Surrogate-model predictions

Compound & Functional & Ideal work of separation [J m⁻²] \\
\hline
Ni$_{2}$Ge(100)/PrCd(110) stack & ML-estimated r2SCAN+rVV10 & 2.7 \\